Estimated by a model fitted to DFT

According to ML-predicted HSE06, Ba on Hf's site next to Lu on Si's site in hafnon, HfSiO4 has a neutral binding energy of 0.8 eV.
At the ML-predicted HSE06 level, a nearest-neighbor pair of S replacing a N atom and Mn in place of one Ga atom in wurtzite GaN [P63mc] shows a fixed-charge binding energy (q = 0) of 0.85 eV.
According to ML-predicted HSE06, Si on Ge's site next to Zn on Ge's site in diamond-cubic Ge has a complex binding energy, Si_Ge(0) + Zn_Ge(-2) → Si_Ge–Zn_Ge(-2) of -0.05 eV.
According to estimated HSE06, Sb on Hf's site next to Ti on Hf's site in HfZrO4 [Pc] (an ordered alloy) has a binding energy (positive if they attract) (Sb_Hf(+1) + Ti_Hf(+1) → Sb_Hf–Ti_Hf(+2)) of 0.02 eV.
At the estimated HSE06 level, the C_O-S_O complex in bromellite (BeO) (remark: shallow levels aren't counted) shows a ε(0/-1) referenced to the valence band edge of 4.69 eV.
At the estimated HSE06 level, Ca substituting for Al immediately neighbouring the Li_i defect in wurtzite AlN [P63mc] shows an energy released by the reaction Ca_Al(-1) + Li_i(+1) → Ca_Al–Li_i(0) of 0.86 eV.
According to estimated HSE06, W on Hf's site next to interstitial Ni in monoclinic HfO2 has a binding energy in the neutral charge state of 0.48 eV.
At the ML-estimated HSE06 level, Mg on Mo's site next to P on Mo's site in molybdenite (MoS2) [P63/mmc] shows a binding energy (positive if they attract) (Mg_Mo(-1) + P_Mo(-1) → Mg_Mo–P_Mo(-2)) of 0.4 eV.
According to surrogate r2SCAN, O hopping via vacancies in C [Fd-3m] (diamond-cubic, on C's site, paired with a vacancy of C, charge +2) has an activation energy for migration of 6.85 eV.
According to ML-HSE06, the 1NN complex of Hf at a site normally held by In with the Be_In substitutional defect in bixbyite In2O3 [Ia-3] has a binding energy (positive if they attract) (Be_In(0) + Hf_In(+1) → Be_In–Hf_In(+1)) of 0.2 eV.
At the ML-predicted HSE06 level, the nearest-neighbour configuration of Sn substituting for Ge and a single I atom replacing O in tetragonal GeO2 shows a binding energy (attraction positive) for I_O(+3) + Sn_Ge(0) → I_O–Sn_Ge(+3) of -0.09 eV.
According to ML-estimated HSE06, a nearest-neighbor pair of Sb in place of one Cd atom and an I atom occupying a Te site in zinc-blende CdTe [F-43m] (remark: shallow levels aren't counted) has a distance of the +2/0 level below the conduction band of 0.1 eV.
According to surrogate HSE06, Be on Y's site next to Be on Y's site in bixbyite Y2O3 has a charge-conserving binding energy for Be_Y(0) + Be_Y(+1) → Be_Y–Be_Y(+1) of 1.56 eV.
According to estimated HSE06, a Ti atom occupying a Ce site next to an extra, interstitial N atom in fluorite CeO2 has a binding energy associated with Ti_Ce(0) + N_i(+5) → Ti_Ce–N_i(+5) of 1.56 eV.
According to ML-HSE06, a complex of Ba at a Zr site and Nb at a Zr site in m-ZrO2 has a pair binding energy for a Fermi level at the conduction band's bottom of -0.23 eV.
According to ML-estimated HSE06, a single Pd atom replacing Si paired with the C-on-Si substitution at nearest-neighbour distance in diamond cubic Si [Fd-3m] has a neutral complex dissociation energy of 0.62 eV.